Compound & Method & Remark & Unrelaxed work of separation [J/m^2] \\
\hline
crystalline V$_3$NbC$_4$ deposited on amorphous SiO$_2$ & ML-DFT (r2SCAN) & a learned potential made the glass & 0.55 \\
Cu3Pt on amorphous SiO2 & ML-DFT (r2SCAN) & a learned potential made the glass & 0.54 \\
Cd$_3$Zr deposited on amorphous SiO$_2$ & ML-DFT (r2SCAN) & a learned potential made the glass & 0.29 \\
crystalline Mo$_3$WC$_4$ deposited on amorphous HfO$_2$, with 4.5 interfacial O atoms per nm² & ML-DFT (r2SCAN) & a learned potential made the glass & 2.97 \\
Ru$_3$Rh deposited on amorphous Al$_2$O$_3$ & ML-DFT (r2SCAN) & a learned potential made the glass & 1.54 \\
BeSb deposited on amorphous Al$_2$O$_3$, with 7 interfacial O atoms per nm² & ML-DFT (r2SCAN) & a learned potential made the glass & 2.79 \\
Ir$_3$Ta deposited on amorphous HfSiO$_4$ & ML-DFT (r2SCAN) & a learned potential made the glass & 1.40 \\
Zr3La on amorphous HfO2 & ML-DFT (r2SCAN) & a learned potential made the glass & 3.07 \\
crystalline Ti3Mg on amorphous HfO2 & ML-DFT (r2SCAN) & a learned potential made the glass & 3.86 \\
Lu$_3$Ti deposited on amorphous HfSiO$_4$ & ML-DFT (r2SCAN) & a learned potential made the glass & 3.49 \\
crystalline NbWC$_2$ deposited on amorphous HfO$_2$ & ML-DFT (r2SCAN) & a learned potential made the glass & 1.55 \\
Ti3Cd on amorphous HfO2 with 4.5 O/nm² between them & ML-DFT (r2SCAN) & a learned potential made the glass & 3.53 \\
InMg on amorphous ZrO2 with 4.5 O/nm² between them & ML-DFT (r2SCAN) & a learned potential made the glass & 3.56 \\
largely disordered IrPb deposited on amorphous HfO$_2$ & ML-DFT (r2SCAN) & a learned potential made the glass & 0.55 \\
crystalline W$_3$Ir deposited on amorphous ZrO$_2$ & ML-DFT (r2SCAN) & a learned potential made the glass & 3.26 \\
largely disordered Ta$_3$Sr deposited on amorphous ZrO$_2$, with 7 interfacial O atoms per nm² & ML-DFT (r2SCAN) & a learned potential made the glass & 3.13 \\